Machine-learning estimates, not calculations

Formula, Symmetry, Case, Method, Migration barrier [eV]
cubic yttria, Ia-3, "chlorine interstitial migration, bixbyite, q=-1", ML-estimated HSE, 1.62
cubic scandia, Ia-3, "beryllium–vacancy pair moving on the scandium sublattice, bixbyite, q=-4", ML-estimated r²SCAN, 1.92
rhombohedral aluminum oxide, R-3c, "tantalum–vacancy pair moving on the aluminum sublattice, corundum, q=-3", surrogate r²SCAN, 2.7
hexagonal silicon carbide, P63mc, "arsenic interstitial migration, 4H, q=-1", surrogate HSE, 1.74
cubic magnesia, Fm-3m, "potassium–vacancy pair moving on the magnesium sublattice, rock-salt, q=-3", estimated HSE, 2.33
cubic zinc sulphide, F-43m, "germanium–vacancy pair moving on the zinc sublattice, zinc-blende, q=0", ML-predicted HSE, 1.86
ZrO2, P42/nmc, "S migration by the interstitial mechanism, tetragonal, charge -2", ML-r²SCAN, 1.43
hexagonal silicon nitride, P63/m, "carbon–vacancy pair moving on the nitrogen sublattice, β-phase, q=0", ML-r²SCAN, 5.04